Estimated by a model fitted to DFT

compound; method; remark; interfacial work of separation [J/m2]
R-3 NaBiO3(0001) on Fd-3m ZnAl2O4(111); ML-predicted r2SCAN+rVV10; -; 2.11
CuAu(101) on Zr-ended CaZrO3(010) (orthorhombic perovskite structure); ML-predicted r2SCAN+rVV10; this method failed a lab check: a work of adhesion's change between two substrates; 1.18
Pm-3m BaNbO3(110) on I4/m Ba2CaWO6(110); ML-predicted r2SCAN+rVV10; this method failed a lab check: work of separation; 1.58
Sc-ended ScB2(0001) covered by Zr(0001); ML-predicted r2SCAN+rVV10; this method has passed no lab check, and failed one on pairs that react; 3.08
Ir(111) on SnO2(101) (rutile structure); ML-predicted r2SCAN+rVV10; this method failed a lab check: a work of adhesion's change between two substrates; 2.04
Pmmn Cu3Ge(001) covered by P6_3/mmc TaS2(0001); ML-predicted r2SCAN+rVV10; -; 1.14
Ama2 Sr2SnS4(010) covered by Pm-3m TiTc(110); ML-predicted r2SCAN+rVV10; this method failed a lab check: work of separation; 1.61
Fd-3m ZrMo2(110) on Fdd2 Sr3P4(010); ML-predicted r2SCAN+rVV10; this method failed a lab check: work of separation; 2.62
SnO(001) covered by Fe(110); ML-predicted r2SCAN+rVV10; this method failed a lab check: a work of adhesion's change between two substrates; 1.81
R-3m Bi(0001) covered by Fd-3m ZrW2(111); ML-predicted r2SCAN+rVV10; -; 2.38
R-3 TiNb3O6(10-11) covered by P-4m2 Si3Ge(112) [diamond structure (110)]; ML-predicted r2SCAN+rVV10; -; 1.77
Pm-3m TbHg(100) covered by Pm-3m Sc3InN(110); ML-predicted r2SCAN+rVV10; -; 2.61